# ML estimates for known or invented materials (not simulated directly)

InGaO3 (space group P63/mmc) (temperature: 300) was studied in ML-DFT-r2SCAN, where its directionally averaged lattice thermal conductivity κl at 300 K for a monoisotopic composition (Peierls–Boltzmann equation, r2SCAN) equals 23.9 W/m·K.